1. OsOCl₂ in Immm, orthorhombic: ML-G0W0 with spin-orbit coupling predicted band-gap energy 1.06 eV